Estimated by a model fitted to DFT

Calculations on Pm-3m YZn (100) deposited on R-3c Ni3C (11-23) with estimated r2SCAN+rVV10 yield a W_sep of 4.09 J m-2.